glassy HfO2-ZrO2-Y2O3 (41.1 mol% ZrO2 and 11.1 mol% Y2O3, balance HfO2)
functional: ML-r2SCAN+rVV10
remark: a learned potential made the glass
Young's modulus: 138 GPa